| formula | space group | theory | estimated energy gap [eV] |
|---|---|---|---|
| monoclinic Ca3CdCl8 | Pm | ML-DFT-HSE06 | 5.44 |
| tetragonal FeNi3Sn2PIr | I4mm | ML-DFT-HSE06 | 0.00 |
| cubic Mg2Sn3Ge5 | I-43m | ML-DFT-HSE06 | 0.45 |
| SnH2F2 | Im-3m | ML-DFT-HSE06 | 4.46 |
| TlAg3In20S32 | I-42m | ML-DFT-HSE06 | 1.29 |
| tetragonal Sr4Sb2O | I4/mmm | ML-GW (G0W0@HSE06) | 2.15 |
| Li3Zn4VS8 | P-4 | ML-DFT-HSE06 | 1.66 |
| cubic Ba3CuO4 | P-43n | ML-DFT-HSE06 | 2.95 |
| triclinic Rb6S5F2 | P1 | ML-DFT-HSE06 | 2.96 |
| monoclinic Rb2HfO2Br4 | C2/m | ML-DFT-HSE06 | 4.06 |
| In2Ga3As5 | Pmn21 | ML-G0W0 with spin-orbit coupling | 0.75 |
| NbV2I3O6 | Cmmm | ML-DFT-HSE06 | 0.00 |
| Mg2GeSiAs4 | I-4 | ML-DFT-HSE06 | 1.79 |
| orthorhombic Na4Zn2GeSi | Amm2 | ML-DFT-HSE06 | 0.16 |
| Cs4AgAuSb2 | C2/m | ML-DFT-HSE06 | 1.60 |
| triclinic TlY2BiO7 | P-1 | ML-DFT-HSE06 | 2.31 |
| monoclinic Cs3NaSnO4 | P2_1/c | ML-DFT-HSE06 | 4.15 |
| Sr3Nb2O8 | R-3 | ML-DFT-HSE06 | 6.06 |
| Y2TiSnPt2O11 | C2/m | ML-GW (G0W0@r2SCAN) | 3.63 |
| delta-VO(PO4) | - | ML-DFT-HSE06 | 3.16 |
| Ba5SiN4F2 | Amm2 | ML-DFT-HSE06 | 1.81 |
| rhombohedral HfTa2O7 | R-3m | ML-DFT-HSE06 | 4.94 |
| tetragonal VTaPO | P4/nmm | ML-DFT-HSE06 | 0.00 |
| tetragonal RuRh5 | P4/mmm | ML-DFT-HSE06 | 0.00 |